compound & space group & case & functional & remark & result \\
\hline
CaAg2Au4Sn & Pm & - & ML-r2SCAN & - & cohesive energy E$_c$ 3.38 eV per atom \\
Ba2CaB6O12 & R-3c & (10-14) surface, from the bulk band edges & ML-r2SCAN & - & EA 1.06 eV \\
orthorhombic Ca$_2$Mg$_3$Ga & Fmmm, no. 69 & - & ML-r2SCAN & - & reflectance at 450 nm 59.0 % \\
orthorhombic CaGe$_2$O$_5$ & - & Sm$_{\mathrm{Ca}}$, in the growth regime where the defect forms most readily & ML-r²SCAN with HSE06 band edges & further charges may be stable & formation energy in the +1 charge state with the Fermi level at the valence band maximum -3.40 eV \\